Values estimated by a neural network for possibly hypothetical materials:

We ran ML-r2SCAN+rVV10 on GaAlP2 in P-4m2 (temperature: 300) and found that its average LTC at 300 K excluding isotope scattering, from r2SCAN Boltzmann transport calculations is 57 W/(m·K).
We ran ML-r2SCAN+U on trigonal magnesium metaniobate (MgNb₂O₆) in P321 (at 300 K) and found that its isotopically pure lattice thermal conductivity is 5.1 W/(m·K).
When monoclinic C₁₂H₁₅ClO₃ in P2₁ (at 300 K) is calculated with ML-r2SCAN+rVV10, the isotopically pure lattice thermal conductivity is 1.27 W/(m·K).
When monoclinic Cd₄AsPI₂ in Pc (at 300 K) is calculated with ML-r2SCAN+rVV10, the isotopically pure lattice thermal conductivity is 0.44 W/(m·K).